ML estimates for known or invented materials (not first-principles results)

amorphous Hf0.9Mg0.1O1.38N0.35 on GaN by ML-r2SCAN with hybrid band edges (remark: a learned potential made the glass; this method failed a lab check) => barrier height for electrons going from the semiconductor to the insulator 1.34 eV
Mg6O2N (space group R-3) by ML-DFT (r2SCAN) => plasma frequency ω_p 4.11 eV
fcc Au(111) contact to orthorhombic BiVO4(001) by ML-r2SCAN+rVV10 with HSE06 band edges (remark: this method failed a lab check) => Schottky barrier Φ_n 0.59 eV
Na2ZrSeS2 (space group C2/m) by ML-rev-vdW-DF2 => predicted energy band gap 1.48 eV